All results below come from a machine-learned surrogate that estimates what the named method would give; none is a calculation or measurement. Some random noise has been added.

System: a single Ni interstitial trapped by a vacancy decorated with three As on adjacent substitutional sites in germanium; functional: estimated HSE06; trap binding energy (last interstitial only, all species neutral, positive if trapped): 2.57 eV.
We report the estimated HSE06 pair binding energy for a pair of adjacent defects in Si comprising Sr on the Si sublattice and F at an interstitial site (remark: all defects neutral) as 2.08 eV.
The entry for Sc occupying one Ge site immediately neighbouring one Pt atom in an interstitial position in SiGe, ordered as zinc blende (the real alloy is random) records the estimated HSE06 pair binding strength (energy by which the neutral pair lies below its separate neutral constituents) as 3.82 eV.
Note that the estimated HSE06 interstitial trapping energy (energy before capture minus energy after, neutral charge states throughout) for an interstitial Cl atom added to the Ga3V cluster in germanium is 4.7 eV.
In estimated HSE06, the interstitial binding energy (relative to the existing neutral cluster and a distant neutral interstitial, positive if bound) associated with a vacancy decorated with three C on adjacent substitutional sites in germanium with the Ru_i defect attached is about 4.0 eV.
What does estimated HSE06 give for the incremental interstitial binding energy of a monovacancy with two Te substituted in its first shell in Si with a single W interstitial attached (remark: all defects neutral)? 2.0 eV.
